Rough figures, taken from calculations and perturbed at random

Q: What does approximate HSE06 give for the Si_Hf-Ta_Hf complex in monoclinic HfO2 (P21/c) (remark: some electrons of Si_Hf–Ta_Hf(-2) may be the host's own)?
A: The energy of the -1/-2 transition above the valence band top is 5.08 eV.